Estimated by a model fitted to DFT

We ran estimated r2SCAN+rVV10 on Fm-3m Pt(110) on P63/mmc Os(0001) and found that its work of interfacial separation is 4.61 J/m2.
When cubic PtP2 (100)/cubic ZnSe (110) is calculated with estimated r2SCAN+rVV10, the work of interfacial separation is 0.91 J/m2.
When pyrite-type RuTe2 (110)/antiperovskite Sr3BiN (110) is calculated with estimated r2SCAN+rVV10, the work of interfacial separation is 1.04 J/m2.
When tetragonal Co2B (101)/orthorhombic SiS2 (110) is calculated with estimated r2SCAN+rVV10 (remark: this method failed a lab check: work of separation), the work of interfacial separation is 0.8 J/m2.
We ran estimated r2SCAN+rVV10 on Ca(001) on C(001) (diamond structure) (remark: this method failed its lab check) and found that its work of separation (WoS) is 2.49 J/m2.
We ran estimated r2SCAN+rVV10 on Fm-3m Ir(110) on Pm-3m Sr3BiN(110) (remark: this method failed a lab check: work of separation) and found that its work of interfacial separation is 1.96 J/m2.
When hexagonal Zr5Al3C (0001)/cubic Na2S (111) is calculated with estimated r2SCAN+rVV10 (remark: this method failed a lab check: work of separation), the work of interfacial separation is 1.41 J/m2.
We ran estimated r2SCAN+rVV10 on hexagonal InN (10-10)/orthorhombic PdS2 (001) and found that its work of interfacial separation is 0.74 J/m2.